# Values estimated by a neural network for real and hypothetical materials (not first-principles results)

Within ML-r²SCAN, BaGe on BAs(110) is found to have an interfacial energy of 0.08 J m⁻².

the β-Ga₂O₃ (100)–K interface was studied in ML-r²SCAN, where its interfacial energy equals -1.24 J m⁻².

Within ML-r²SCAN, PtZn on Si(001) is found to have an interfacial energy of 0.18 J m⁻².

the CdZnTe₂ (110)–VPd₂ interface was studied in ML-r²SCAN, where its interfacial energy equals 0.60 J m⁻².

the ZnSe (110)–ScRh interface was studied in ML-r²SCAN, where its interfacial energy equals 0.14 J m⁻².

the GaSb (100)–Zn interface was studied in ML-r²SCAN, where its interfacial energy equals 0.60 J m⁻².

the ZnO (101̄0)–VPd₃ interface was studied in ML-r²SCAN, where its interfacial energy equals 0.94 J m⁻².

Be5Au on Si(111), with segregated Y was studied in ML-r²SCAN, where its interfacial energy equals 0.32 J m⁻².

the CdS (0001̄)–Ti₃Au interface was studied in ML-r²SCAN, where its interfacial energy equals -0.80 J m⁻².

Within ML-r²SCAN, the Ga₂AsSb (110)–Au interface is found to have an interfacial energy of 0.36 J m⁻².

the GaAs (100)–Zr₂Ga interface was studied in ML-r²SCAN, where its interfacial energy equals -0.16 J m⁻².

the Si (111)–Hf₅Si₃ interface, with Hf segregated at the interface was studied in ML-r²SCAN, where its interfacial energy equals 0.59 J m⁻².

Within ML-r²SCAN, the AlGaSb₂ (001)–Hf₂Ga interface is found to have an interfacial energy of 0.57 J m⁻².

the In₂AsP (110)–Ni₅Ga₃ interface was studied in ML-r²SCAN, where its interfacial energy equals 0.91 J m⁻².

the AlP (110)–Fe₃Si interface was studied in ML-r²SCAN, where its interfacial energy equals 2.20 J m⁻².

Within ML-r²SCAN, the AlGaAs₂ (110)–Nb interface is found to have an interfacial energy of 0.38 J m⁻².